| crystal | space group | theory | ρ_0 × λ [×10⁻¹⁶ Ω m²] |
|---|---|---|---|
| Zr₁₆Sc₂Al₄Si₃Ir₄ | P4̄m2, No. 115 | ML-r2SCAN | 27 |
| Ag₂Cu₅ | C2/m, No. 12 | ML-r2SCAN | 8 |